Estimates from a network trained on simulations for known or invented materials (not first-principles results):

ML-r2SCAN shifted to the HSE06 gap run on CsRbY2O4 in C2 finished: theoretical maximum power conversion efficiency of a 0.5 μm thick solar cell from direct absorption = 0 %
ML-r2SCAN shifted to the HSE06 gap run on Hf3SiCO6 in I-42m finished: theoretical maximum power conversion efficiency of a 0.5 μm thick solar cell from direct absorption = 0 %
ML-r2SCAN+rVV10 shifted to the HSE06 gap run on Zn3TeRh4I4 in P1 finished: theoretical maximum power conversion efficiency of a 0.5 μm thick solar cell from direct absorption = 26 %
ML-r2SCAN+rVV10 shifted to the HSE06 gap run on K2Cu(CO3)2 in Fdd2 finished: theoretical maximum power conversion efficiency of a 0.5 μm thick solar cell from direct absorption = 0 %
ML-r2SCAN shifted to the HSE06 gap run on K3U2NbN6 in P21 finished: theoretical maximum power conversion efficiency of a 0.5 μm thick solar cell from direct absorption = 10 %
ML-r2SCAN+U+rVV10 shifted to the HSE06 gap run on PbFeI4 in C2/m finished: theoretical maximum power conversion efficiency of a 0.5 μm thick solar cell from direct absorption = 4 %
ML-r2SCAN+U shifted to the HSE06 gap run on NaLiNiAgF8 in P21/c finished: theoretical maximum power conversion efficiency of a 0.5 μm thick solar cell from direct absorption = 11 %
ML-r2SCAN+rVV10 shifted to the HSE06 gap run on C18H12N2PtO4 in C2/m finished: theoretical maximum power conversion efficiency of a 0.5 μm thick solar cell from direct absorption = 6 %
ML-r2SCAN shifted to the HSE06 gap run on Zn2OS in Cm finished: theoretical maximum power conversion efficiency of a 0.5 μm thick solar cell from direct absorption = 11 %
ML-r2SCAN shifted to the HSE06 gap run on Mg3Ag4HgSe6 in P-43m finished: theoretical maximum power conversion efficiency of a 0.5 μm thick solar cell from direct absorption = 31 %
ML-r2SCAN+U+rVV10 shifted to the HSE06 gap run on MnV2F12 in P-1 finished: theoretical maximum power conversion efficiency of a 0.5 μm thick solar cell from direct absorption = 10 %
ML-r2SCAN+rVV10 shifted to the HSE06 gap run on FrKCdCl4 in P21/m finished: theoretical maximum power conversion efficiency of a 0.5 μm thick solar cell from direct absorption = 0 %
ML-r2SCAN shifted to the HSE06 gap run on Al7V24BO72 in P-1 finished: theoretical maximum power conversion efficiency of a 0.5 μm thick solar cell from direct absorption = 0 %
ML-r2SCAN shifted to the HSE06 gap run on TlBaVO4 in P21/m finished: theoretical maximum power conversion efficiency of a 0.5 μm thick solar cell from direct absorption = 0 %
ML-r2SCAN shifted to the HSE06 gap run on MgBe2Te3 in Cmc21 finished: theoretical maximum power conversion efficiency of a 0.5 μm thick solar cell from direct absorption = 1 %
ML-r2SCAN shifted to the HSE06 gap run on Cd10CuZn4W5O30 in C2/m finished: theoretical maximum power conversion efficiency of a 0.5 μm thick solar cell from direct absorption = 1 %
ML-r2SCAN+rVV10 shifted to the HSE06 gap run on Ta10Si3Ge2O35 in Ibam finished: theoretical maximum power conversion efficiency of a 0.5 μm thick solar cell from direct absorption = 0 %
ML-r2SCAN shifted to the HSE06 gap run on RbK2AlF6 in C2/m finished: theoretical maximum power conversion efficiency of a 0.5 μm thick solar cell from direct absorption = 0 %
ML-r2SCAN+rVV10 shifted to the HSE06 gap run on BaZnSeS in R3m finished: theoretical maximum power conversion efficiency of a 0.5 μm thick solar cell from direct absorption = 10 %
ML-r2SCAN+rVV10 shifted to the HSE06 gap run on Sn3H16P2N2O8 in C2/c finished: theoretical maximum power conversion efficiency of a 0.5 μm thick solar cell from direct absorption = 0 %
ML-r2SCAN+rVV10 shifted to the HSE06 gap run on KAgCdO2 in P2/c finished: theoretical maximum power conversion efficiency of a 0.5 μm thick solar cell from direct absorption = 6 %
ML-r2SCAN shifted to the HSE06 gap run on Zn2CdSiS4 in I-42m finished: theoretical maximum power conversion efficiency of a 0.5 μm thick solar cell from direct absorption = 7 %
ML-r2SCAN shifted to the HSE06 gap run on CaPr2Ti2Te3O17 in P1 finished: theoretical maximum power conversion efficiency of a 0.5 μm thick solar cell from direct absorption = 0 %
ML-r2SCAN+rVV10 shifted to the HSE06 gap run on In2Cu2Au2SeS3 in Cc finished: theoretical maximum power conversion efficiency of a 0.5 μm thick solar cell from direct absorption = 29 %